Machine-learning estimates, not calculations

{"compound": "ZrO2", "system": "interstitial Pd, q = 0, tetragonal", "method": "ML-r2SCAN", "long-range migration barrier [eV]": 1.35}
{"compound": "crystalline InGaZnO4, with Ga and Zn ordered in rows", "system": "Be_In-Sr_Zn pair", "method": "surrogate HSE06", "binding energy for Be_In(+1) + Sr_Zn(+1) → Be_In–Sr_Zn(+2) [eV]": 0.95}
{"compound": "BAs", "system": "B-site Be with an adjacent B vacancy with charge +2, zinc-blende", "method": "surrogate r2SCAN", "kinetic barrier to long-range diffusion [eV]": 3.07}
{"compound": "β-Ga2O3", "system": "La on Ga's site next to Ni on Ga's site", "method": "ML-HSE06", "remark": "shallow levels aren't counted", "thermodynamic charge transition level (+2/+1) from the valence band [eV]": 0.49}
{"compound": "C", "space_group": "Fd-3m", "system": "In replacing a C atom paired with an extra, interstitial C atom", "method": "ML-estimated HSE06", "binding energy for In_C(-1) + C_i(0) → In_C–C_i(-1) [eV]": 2.05}
{"compound": "YF3", "system": "Ge interstitial in charge state +2, orthorhombic", "method": "surrogate r2SCAN", "energy barrier for diffusion (excluding formation) [eV]": 1.45}
{"compound": "zinc-blende InP", "space_group": "F-43m", "system": "Ga_P substitution paired with strontium in place of one indium atom", "method": "surrogate HSE06", "binding energy associated with Ga_P(0) + Sr_In(-1) → Ga_P–Sr_In(-1) [eV]": 0.25}
{"compound": "Si", "system": "interstitial vanadium atom neighboring an interstitial iron atom", "method": "ML-HSE06", "remark": "shallow levels aren't counted", "transition level below conduction band (+1/0) [eV]": 0.25}
{"compound": "wurtzite AlN", "space_group": "P63mc", "system": "Li on Al's site next to interstitial C", "method": "ML-HSE06", "remark": "shallow levels aren't counted", "0/-1 level below the conduction band minimum [eV]": 2.53}
{"compound": "h-BN", "system": "W on B's site next to interstitial Co", "method": "estimated HSE06", "E_B (neutral) [eV]": 2.53}
{"compound": "4H-SiC", "system": "complex of Ag substituting for C and B at a C site", "method": "surrogate HSE06", "binding energy (positive if they attract) (Ag_C(+2) + B_C(0) → Ag_C–B_C(+2)) [eV]": 1.37}
{"compound": "low quartz (SiO2)", "system": "Lu on Si's site next to P on Si's site", "method": "surrogate HSE06", "binding energy (positive if they attract) (Lu_Si(0) + P_Si(+1) → Lu_Si–P_Si(+1)) [eV]": 0.74}
{"compound": "rutile TiO2", "space_group": "P42/mnm", "system": "complex of substitutional gallium on the oxygen sublattice and substitutional tellurium on the oxygen sublattice", "method": "ML-predicted HSE06", "binding energy (attraction positive) for Ga_O(+5) + Te_O(+3) → Ga_O–Te_O(+8) [eV]": -0.28}
{"compound": "zircon, ZrSiO4", "system": "one Ca atom in place of a host Zr atom paired with Ca at a site normally held by Si at nearest-neighbour distance", "method": "estimated HSE06", "remark": "shallow levels aren't counted", "0/-2 level below the conduction band minimum [eV]": 5.01}
{"compound": "monoclinic HfO2", "system": "W atom occupying a Hf site paired with interstitial Mn", "method": "estimated HSE06", "remark": "shallow levels aren't counted", "location of ε(-2/-3) above the valence band edge [eV]": 5.36}
{"compound": "rhombohedral LaAlO3", "system": "Y-on-La substitution and one C atom in place of a host O atom on neighbouring sites", "method": "surrogate HSE06", "energy lowering upon pairing, C_O(-2) + Y_La(0) → C_O–Y_La(-2) [eV]": 0.1}
{"compound": "Sc2O3", "system": "interstitial Mo [+2], bixbyite", "method": "ML-HSE06", "diffusion barrier [eV]": 2.18}
{"compound": "wurtzite GaN", "system": "vacant N site beside an Y_Ga substitution", "method": "estimated HSE06", "remark": "shallow levels aren't counted", "position of the +2/+1 level above the VBM [eV]": 0.49}
{"compound": "In2O3", "system": "Mo in interstitial configuration, q = +2, bixbyite", "method": "surrogate r2SCAN", "rate-limiting migration barrier [eV]": 1.62}
{"compound": "germanium", "system": "Zn substituting for Ge as a nearest neighbour of Ag on the Ge sublattice", "method": "ML-HSE06", "remark": "shallow levels aren't counted", "location of ε(0/-1) above the valence band edge [eV]": 0.09}
{"compound": "fluorite CeO2", "system": "Re-on-Ce substitution in the first coordination shell of Mo substituting for Ce", "method": "ML-HSE06", "remark": "shallow levels aren't counted", "E(+5/+4) − E_VBM [eV]": 2.2}
{"compound": "Y2O3", "space_group": "Ia-3", "system": "-1 state of interstitial Cl, bixbyite", "method": "ML-estimated r2SCAN", "diffusion barrier [eV]": 1.64}
{"compound": "zinc-blende ZnTe", "system": "Mo_Zn–V_Zn pair carrying total charge -3", "method": "estimated r2SCAN", "activation energy for migration [eV]": 1.43}
{"compound": "θ-Al2O3", "system": "Sn substituting for Al next to a vacancy on the O site", "method": "ML-HSE06", "remark": "shallow levels aren't counted", "ε(+1/0) referenced to the valence band edge [eV]": 5}